Estimates from a network trained on simulations for materials that may not exist (not first-principles results):

Compound & Symmetry & System & Theory & Result \\
\hline
ZnMoO4 & P2/c & (001) surface & ML-r²SCAN+U & predicted E$_{g}$,surf 2.5 eV \\
orthorhombic Ru$_{4}$C$_{3}$ & Cmmm & - & ML-r2SCAN & E$_{coh}$ 6.5 eV/atom \\